Predictions of a model fitted to DFT for real and hypothetical materials (not calculations)

* Y2RhNb2 intermetallic (C2/m): ML-r2SCAN C12 78 GPa
* Li7Ti7V6AgO36 (Pm-3m): ML-r2SCAN+U C12 85 GPa
* Ca3Pd3Sn8 (C2/m): ML-r2SCAN C12 51 GPa
* SrAl2 intermetallic (Fd-3m): ML-r2SCAN C12 24 GPa
* Fe4AsPt4C (P-3m1): ML-r2SCAN C12 142 GPa
* strontium molybdenum oxide SrMo2O7 (P21/c): ML-r2SCAN C12 22 GPa
* LaScIn6Pt3 intermetallic (C2): ML-r2SCAN C12 70 GPa
* potassium sodium strontium chloride K3NaSrCl6 (P63): ML-r2SCAN+U+rVV10 C12 14 GPa
* tantalum chromium germanide Ta6CrGe (Pm-3): ML-r2SCAN C12 105 GPa
* Y3Ir2Ag intermetallic (P4/mmm): ML-r2SCAN C12 79 GPa
* La5Ga intermetallic (P4/mmm): ML-r2SCAN C12 16 GPa
* MnV3Pd4Ru (P-4m2): ML-r2SCAN C12 120 GPa
* CaBi2Cl4F4 (P1): ML-r2SCAN C12 27 GPa
* niobium tungsten boride Nb3W5B2 (P4/mbm): ML-r2SCAN C12 190 GPa
* ordered YRhAs0.5P0.5 (Pmc21): ML-r2SCAN C12 100 GPa
* double perovskite Y2NiMnO6: ML-r2SCAN+U C12 148 GPa
* Sr8P4OF2 (I4/mmm): ML-r2SCAN+rVV10 C12 25 GPa
* Ba3Nb2As5F2 (I4/mmm): ML-r2SCAN C12 47 GPa
* Y6RuZnW2 intermetallic (R3): ML-r2SCAN C12 56 GPa
* TbVO4 (P2/c): ML-r2SCAN C12 107 GPa
* V6WMn2 intermetallic (C2/m): ML-r2SCAN C12 139 GPa
* Cr2Fe intermetallic (Cm): ML-r2SCAN C12 65 GPa
* ordered BaMg0.5Zn1.5In2 (P-4m2): ML-r2SCAN C12 19 GPa
* ordered Sr1.8Ca1.2CrAsO7 (P1): ML-r2SCAN+U C12 81 GPa
* NbGeZnGa (Pmmm): ML-r2SCAN C12 103 GPa
* Ta3In2Al intermetallic (P4/mmm): ML-r2SCAN C12 100 GPa
* Y3Ta3OsIr4PtSb6 (Pmm2): ML-r2SCAN C12 103 GPa
* full-Heusler Co2ScGa: ML-r2SCAN C12 75 GPa
* Ni3Zn2 (R-3m): ML-r2SCAN C12 129 GPa
* TiNbPt6 (Amm2): ML-r2SCAN C12 190 GPa
* Y8P3Se5 (R-3m): ML-r2SCAN C12 38 GPa
* ordered NbTe0.5Se1.5 (P-6m2): ML-r2SCAN+rVV10 C12 47 GPa